We used a machine-learned model to estimate what the named method would give for every value below; these are not calculations or measurements. Some random noise has been added.

For the Ni interstitial bound to a monovacancy with three In substituted in its first shell in diamond cubic Si (Fd-3m) (remark: all defects neutral), the interstitial-to-cluster binding energy at the ML-predicted DFT-HSE06 level of theory is 1.60 eV.
The ML-predicted DFT-r2SCAN value of the segregation energy per dopant atom for Ta at an interstitial site at the boundary between SiGe(001) and a film of NbGa3 (remark: an idealized interface) is -2.35 eV.
The ML-predicted DFT-HSE06 pairing energy (neutral pair from neutral constituents, positive if bound) for Sc on Sn's site next to interstitial Li in rutile SnO2 (P42/mnm) is 3.4 eV.
Evaluating the work of separation (relaxed separated slabs minus the joined interface, per unit area, with the impurity on its preferred side) for the Ir(001)/IrO2(101) junction incorporating an amount of O equivalent to 0.55 ML (remark: this method has passed no lab check, and failed one on pairs that react) with ML-predicted r2SCAN+rVV10 gives 1.9 J m-2.
For a system consisting of the interface between Sb(0001) and TaSi2(10-11) containing 1.0e15 atoms/cm² of Al (remark: not checked against measurements), the ML-predicted DFT-r2SCAN work of separation (relaxed separated slabs minus the joined interface, per unit area, with the impurity on its preferred side) is 0.61 J m-2.
The ML-predicted DFT-HSE06 data give the binding energy (positive if they attract) (between neutral defects) for a complex of interstitial tantalum and a zirconium substitutional on silicon (Ta(i)–Zr(Si)) in zincblende Si0.5Ge0.5 (F-43m, compositionally ordered alloy) as 1.80 eV.
Using ML-predicted DFT-HSE06, we find that the binding energy (neutral pair from neutral constituents, isolated defects minus complex) for the W_i–Sc_Sr center in tetragonal strontium titanate is 2.47 eV.
The interstitial trapping energy obtained with ML-predicted DFT-HSE06 for α-germanium containing interstitial W attached to a vacancy whose nearest neighbours include three C (remark: all defects neutral) is about 4.8 eV.
Entry for the Mg(0001)/YF3(010) interface after the addition of Cl at a coverage of 1.17 ML (remark: this method failed a lab check: a work of adhesion's change between two substrates): ML-predicted r2SCAN+rVV10 work of separation = 0.4 J m-2.
Property: separation energy per unit area (after relaxation, impurity kept on the side that minimizes the energy); system: Ni(111) on corundum-structured Al2O3(11-20) with 7.0e14 atoms/cm² of Mg between them (remark: this method failed a lab check: a work of adhesion's change between two substrates); ML-predicted r2SCAN+rVV10 value: 1.8 J m-2.
Estimated relaxed interfacial work of separation for the Ag(001)/TiN(110) interface with a sheet density of 2.6e14 B atoms per cm² (remark: this method has passed no lab check, and failed one on pairs that react) (ML-predicted r2SCAN+rVV10): 1.8 J m-2.
As for Al at a site normally held by Si sitting between the Ba film and the SiGe(110) surface (remark: an idealized interface), the segregation energy per atom (most stable interface position minus a position inside the semiconductor) with ML-predicted DFT-r2SCAN comes out at -0.8 eV.
Within the ML-predicted DFT-r2SCAN approximation, the segregation energy for the Ca5Ge3/Si(001) heterointerface hosting an interstitial Ag atom (remark: an idealized interface) takes the value -2.10 eV.
For the Ti_i defect at the SiGe(001) face beneath a layer of a-Al0.6Hf0.4O1.7 (remark: an idealized interface; a learned potential made the glass), the interfacial dopant segregation energy at the ML-predicted DFT-r2SCAN level of theory is -2.1 eV.
